| compound | symmetry | functional | result |
|---|---|---|---|
| CaZr5Ni2Bi3 | #75 | ML-r²SCAN | mean linear thermal expansion at 300 K 10.6 ppm/K |
| Eu2Zn6Si5Pd5 | #65 | ML-r²SCAN | mean linear thermal expansion at 300 K 14.2 ppm/K |
| ZrSb4O9 | #13 | ML-r2SCAN, quasi-harmonic to first order | mean linear thermal expansion at 300 K by r2SCAN 6.5 10⁻⁶/K |
| VW5Al2 | #115 | ML-r2SCAN, quasi-harmonic to first order | mean linear thermal expansion at 300 K by r2SCAN 5.4 10⁻⁶/K |
| Be2GeO4 | #7 | ML-r2SCAN, quasi-harmonic to first order | mean linear thermal expansion at 300 K by r2SCAN 4.1 10⁻⁶/K |
| C8H8Cl2O6 | P21/c | ML-r²SCAN | mean linear thermal expansion at 300 K 22.0 ppm/K |
| Al4Ge3O12 | P21212 | ML-r²SCAN | mean linear thermal expansion at 300 K 4.1 ppm/K |
| TiTa3C4 | #221 | ML-r²SCAN | mean linear thermal expansion at 300 K 5.8 ppm/K |
| SrCa3Ga2 | #26 | ML-r2SCAN, quasi-harmonic to first order | mean linear thermal expansion at 300 K by r2SCAN 17.6 10⁻⁶/K |
| SrAu6Zn | Imm2 | ML-r2SCAN, quasi-harmonic to first order | mean linear thermal expansion at 300 K by r2SCAN 17.4 10⁻⁶/K |
| SrBe2N2 | #140 | ML-r2SCAN, quasi-harmonic to first order | mean linear thermal expansion at 300 K by r2SCAN 9.7 10⁻⁶/K |
| Ba3Ga2Te6 | #139 | ML-r2SCAN+rVV10, quasi-harmonic to first order | mean linear thermal expansion at 300 K by r2SCAN 16.9 10⁻⁶/K |
| Cu2Co3O5 | R3m | ML-r2SCAN+U | mean linear thermal expansion at 300 K 6.5 ppm/K |
| G-phase Zr6Co7Al16 | - | ML-r²SCAN | mean linear thermal expansion at 300 K 8.7 ppm/K |
| Ta4Ti12Bi2BP3N2 | #6 | ML-r2SCAN, quasi-harmonic to first order | mean linear thermal expansion at 300 K by r2SCAN 7.9 10⁻⁶/K |
| Sc3Te3Pd2Ru3S4 | #164 | ML-r2SCAN+rVV10, quasi-harmonic to first order | mean linear thermal expansion at 300 K by r2SCAN 11.3 10⁻⁶/K |
| SrScIn2 | Cmcm | ML-r²SCAN | mean linear thermal expansion at 300 K 16.1 ppm/K |
| NiPdPt6 | #65 | ML-r²SCAN | mean linear thermal expansion at 300 K 9.8 ppm/K |
| Li11ZrSb5 | #8 | ML-r2SCAN, quasi-harmonic to first order | mean linear thermal expansion at 300 K by r2SCAN 24.0 10⁻⁶/K |
| CuP2 (copper diphosphide) | #96 | ML-r2SCAN, quasi-harmonic to first order | mean linear thermal expansion at 300 K by r2SCAN 9.8 10⁻⁶/K |
| Zr5VHgSb5 | #193 | ML-r²SCAN | mean linear thermal expansion at 300 K 10.9 ppm/K |
| Sc6AgPb | #187 | ML-r²SCAN | mean linear thermal expansion at 300 K 12.2 ppm/K |
| BeP2O6 | P21/c | ML-r2SCAN, quasi-harmonic to first order | mean linear thermal expansion at 300 K by r2SCAN 8.5 10⁻⁶/K |
| BeW6O12 | #146 | ML-r2SCAN, quasi-harmonic to first order | mean linear thermal expansion at 300 K by r2SCAN 3.6 10⁻⁶/K |